Neural-network predictions for possibly hypothetical materials (not simulated directly):

When Ba2MnSnO6 (P-1) is calculated with ML-r2SCAN+U, the estimated band gap with spin-orbit coupling is 1.1 eV.
We ran ML-HSE06 + spin-orbit coupling on the P0.8125Sn0.1875/SiGe (Ge fraction 0.9375) interface grown on InP(110) and found that its estimated second layer's gap is 0.26 eV.